Compound, Space group, Case, Theory, Remark, Charge-state transition level (1+/0) referenced to the VBM [eV]
CdIn2GeAs4, I-42m, Sb on Ge's site, ML-r²SCAN+rVV10 with HSE06 band edges, further charges may be stable, 0.46
rhombohedral AuCrSe2, "R3m, #160", Au-on-Cr antisite, ML-HSE06, further charges may be stable, 0.07
cubic Y3ScO6, "Ia-3, #206", Ni replacing Sc, ML-HSE06, further charges may be stable, 0.98
monoclinic Li5YO4, "P2/m, #10", missing Y atom, ML-DD-RSH-CAM, further charges may be stable, 1.98
trigonal AlGeP, "P3m1, #156", Se replacing P, ML-r²SCAN with HSE06 band edges, further charges may be stable, 1.25
orthorhombic Ti3GeO8, "C222, #21", Nb replacing Ti, ML-DD-RSH-CAM, further charges may be stable, 4.47
velikite (Cu2HgSnS4), -, Bi replacing Sn, ML-r²SCAN with HSE06 band edges, further charges may be stable, 0.49
tetragonal AgCd2AlS4, "I-42m, #121", In replacing Cd, ML-r²SCAN with HSE06 band edges, further charges may be stable, 2.42
cubic La3Au3Bi4, "I-43d, #220", F replacing Bi, ML-r²SCAN+rVV10 with HSE06 band edges, further charges may be stable, 0.39
Rh2Hf3O9, C2/c, interstitial O, ML-HSE06, further charges may be stable, 0.50
orthorhombic C5H5AgClN3O3, "P21212, #18", F replacing O, ML-r²SCAN+rVV10 with HSE06 band edges, further charges may be stable, 0.48
NaErS2, R-3m, Ni on Na's site, ML-r²SCAN with HSE06 band edges, further charges may be stable; 4f levels left out, 1.47
tetragonal Ca4Sb2O, "I4/mmm, #139", W replacing Sb, ML-r²SCAN+rVV10 with HSE06 band edges, further charges may be stable, 0.32
monoclinic Mo4W2Se9S3, "P21/m, #11", As replacing Se, ML-HSE06, further charges may be stable, 0.01
tetragonal KNaLaNbO5, "P4/nmm, #129", Ba replacing K, ML-r²SCAN with HSE06 band edges, further charges may be stable, 4.22
orthorhombic SrHfO3, "Pnma, #62", Cl replacing O, ML-r²SCAN with HSE06 band edges, further charges may be stable, 5.78